These calculated values have been blurred a little, so none is exact.

Note that the approximate r2SCAN+rVV10 ideal work of separation (unrelaxed) for the 1L h-BN/PdBi2 interface is 0.54 J/m2.
For the segregation energy from bulk Si0.25Ge0.75 for interstitial Li at the Ge/Si0.25Ge0.75(001) interface (1.59·10¹⁴ at./cm²) (remark: the alloy is an ordered stand-in), the approximate r²SCAN value is about 0.1 eV.
For the valence band offset of the film with respect to the substrate of the Al2O3(100) [C2/m]/DyCl3(001) [Cmcm] interface (remark: 4f levels left out), approximate r2SCAN+rVV10 with HSE06 band edges yields about 1.14 eV.
The association energy for Si_Hf^- + Si_Hf^- ⇌ (Si_Hf-Si_Hf)^2- (isolated defects minus complex) for Si on Hf's site next to Si on Hf's site in HfZrO4 (Pc, an ordered alloy) (remark: some electrons of Si_Hf–Si_Hf(-2) may be the host's own), according to approximate r²SCAN, is about 1.0 eV.
As for tantalum substituting for zirconium adjacent to a vacancy on the oxygen sublattice in monoclinic zirconium(IV) oxide (No. 14), the E(d = 4.57 Å) − E(nearest pair) for q = +3 (lowest found) with approximate r²SCAN comes out at 0.01 eV.
In the case of interstitial Se in the amorphous film of an a-Ti0.50Si0.50/Si contact (site 1, 4 Ti and 6 Si neighbors, wide sample 1), the electron Schottky barrier shift Δφ_Bn from approximate r2SCAN (VASP, relaxed) is about -0.15 eV.
Next is a substitutional boron impurity adjacent to a substitutional gallium impurity in diamond cubic elemental silicon, where approximate HSE puts the association energy for neutral defects (isolated defects minus complex) at 0.57 eV.
The grain boundary segregation energy per defect that approximate r2SCAN (Ansatz, on a learned potential's structure, grain ang: 16, mesh ang: 40, relaxed ang: 11) assigns to a Σ5(310) grain boundary in Ir with Cl for its roomy atom is about -2.79 eV.
If you need the vacancy formation energy for vacancy-mediated indium diffusion on the gold sublattice in fcc gold (No. 225), approximate r²SCAN gives about 0.56 eV.
The predicted conduction band offset of the film with respect to the substrate for the CdTe(110) [F-43m]/V2O5(001) [P21/m] interface, using approximate r2SCAN+rVV10 with HSE06 band edges, is about 0.21 eV.
Estimated valence band offset of the film with respect to the substrate for the Mg2SiO4(101) [Pnma]/Cu2CdGeSe4(001) [I-42m] interface (approximate r2SCAN+rVV10 with HSE06 band edges): about -2.52 eV.
According to approximate r²SCAN, the work of separation W_sep without relaxation for a-ZrO2 covered by BeIr (remark: a learned potential made the glass) equals 3.27 J/m2.
We report the approximate r2SCAN+rVV10 work of separation for Cu3Sn(001) [Pmmn] covered by YSi2(001) [I41/amd] as 2.1 J/m2.
The grain boundary segregation energy per defect for a Σ5(210) grain boundary in Mo with vacancies at both the loose and tight sites, according to approximate r²SCAN, is -2.43 eV.
